Approximate values: calculated results with some random noise added.

We consider Sb_Ge at the a-Ti₀.₃₃(Si,Ge)0.67/Si₀.₅Ge₀.₅ interface (layer 1, site 4, neighbors: 2 Ti + 2 Ge + 1 Si, sample 2), for which the approximate HSE06+SOC segregation energy E_seg from the bulk is about -1.3 eV.
The approximate r2SCAN (Ansatz, unrelaxed, spin orbit: False) segregation energy E_seg from the bulk for the In-doped a-Ti₀.₅₀(Si,Ge)0.50/Si₀.₅Ge₀.₅ contact (sample 3, dopant on Ge site 3 in plane 2, with 2 Ge and 2 Si neighbors) is -0.60 eV.
Approximate r2SCAN (VASP, unrelaxed, k points: 4, spin orbit: False) puts the segregation energy E_seg from the bulk for sample 2 of the a-Ti₀.₃₃(Si,Ge)0.67/Si₀.₅Ge₀.₅ contact stack with Sb-for-Ge substitution in the amorphous layer (site 1, local environment: 1 Ti, 4 Ge) at -1.09 eV.
Approximate r2SCAN (VASP, relaxed) segregation energy E_seg from the bulk for sample 3 of the contact of amorphous Ti₀.₅₀Si₀.₅₀ on silicon with Si replaced by Ga at plane 4, site 1 (4 Si neighbours): about -1.0 eV.
For sample 11 of the contact of amorphous Ti₀.₅₀Si₀.₅₀ on silicon with Si replaced by As at plane 4, site 2 (4 Si neighbours), the segregation energy E_seg from the bulk expected from approximate r2SCAN (VASP, unrelaxed) is about -0.22 eV.
